Estimates, from a fitted model

- Nd3Sn13Tl4: ML-estimated specific electrical resistance ~ 93 μΩ cm